# ML estimates for materials that may not exist

CsLiNaS4Sb(10-12) [P31]
functional: ML-r²SCAN+rVV10
surface energy σ: 0.37 J/m2